Ti2Nb3Mo2 (P6/m, hexagonal); ML-r²SCAN; Debye velocity: 2.56 km s⁻¹
PbCo2(AsO4)2 (R-3, rhombohedral); ML-r²SCAN+U; modulus of hydrostatic compression: 81 GPa